Estimated by a model fitted to DFT

PtCoO$_2$ (01$\bar{1}$2) (R$\bar{3}$m)/Sb$_2$Te$_3$ (0001) (R$\bar{3}$m) junction; ML-r²SCAN+rVV10 (remark: this method failed a lab check: work of separation); separation work: 0.67 J/m2
SrNbO$_3$ (100) (Pnma)/Cs$_2$O (10$\bar{1}$4) (R$\bar{3}$m) junction; ML-r²SCAN+rVV10 (remark: this method failed a lab check: work of separation); separation work: 0.87 J/m2
Pb$_2$ZrTiO$_6$ (110) (I4mm) [perovskite (100)]/InGaP$_2$ (001) (P$\bar{4}$m2) [zincblende (100)] junction; ML-r²SCAN+rVV10; separation work: 1.32 J/m2
ZnS (10$\bar{1}$0) (P6$_3$mc)/Ge$_2$Sb$_2$Te$_5$ (0001) (P$\bar{3}$m1) junction; ML-r²SCAN+rVV10; separation work: 0.26 J/m2